Estimated by a model fitted to DFT

Crystal, Method, Remark, Work of separation [J/m²]
palladium(111)/tantalum nitride (10−11) (ε-TaN type) stack, estimated r²SCAN+rVV10, "this method has passed no lab check, and failed one on pairs that react", 3.58
AgMg(110) on GaPO4(01−12) (berlinite structure), estimated r²SCAN+rVV10, this method failed a lab check: a work of adhesion's change between two substrates, 1.35
Cu(001) on Ta2O5(111) (B-type pentoxide structure), estimated r²SCAN+rVV10, this method failed a lab check: a work of adhesion's change between two substrates, 1.04
I4/mmm SrO2(001) on P63mc CuI(10-10), estimated r²SCAN+rVV10, -, 0.26